Machine-learning estimates for materials that may not exist (not simulated directly):

Sc2Pd3Cu2 (space group C2/m)
functional: ML-r²SCAN
spectral width of the indefinite-permittivity range: 0.000 eV

trigonal C2 Cr3 Ge2 Ti1 (space group P3m1, trigonal)
functional: ML-r²SCAN
spectral width of the indefinite-permittivity range: 0.000 eV

trigonal Ca3 Ho4 Si4 Y3 Zn4 (space group P3m1, trigonal)
functional: ML-r²SCAN
spectral width of the indefinite-permittivity range: 0.000 eV

monoclinic Hf5 Rh1 Ru4 (space group Cm, monoclinic)
functional: ML-r²SCAN
spectral width of the indefinite-permittivity range: 0.000 eV

rhombohedral Mg2 Ni9 Sr1 (space group R3̄m, rhombohedral)
functional: ML-r²SCAN
spectral width of the indefinite-permittivity range: 0.000 eV

monoclinic Pt1 Ru6 Ta2 (space group C2/m, monoclinic)
functional: ML-r²SCAN
spectral width of the indefinite-permittivity range: 0.000 eV

monoclinic In1 La2 Pt1 (space group P2₁/m, monoclinic)
functional: ML-r²SCAN
spectral width of the indefinite-permittivity range: 0.000 eV

orthorhombic Mo3 Pd2 Rh3 (space group Immm, orthorhombic)
functional: ML-r²SCAN
spectral width of the indefinite-permittivity range: 0.000 eV